Calculated results with some random noise added

| Crystal | Case | Functional | Pair binding energy at total charge +1 [eV] |
|---|---|---|---|
| 4H-SiC | P_Si substitutional defect next to the V_C defect | approximate HSE06 | 0.8 |